Output of a DFT surrogate for possibly hypothetical materials (not calculations)

ML-DFT-r2SCAN run on orthorhombic scandium hafnium phosphide Sc2HfP in Cmcm finished: rms Fermi velocity = 2.60 ×10⁵ m/s
ML-DFT-r2SCAN run on hexagonal B2Mg3NiO7 in P-6m2 finished: electron mass (in the ab plane) = 11.5 m_e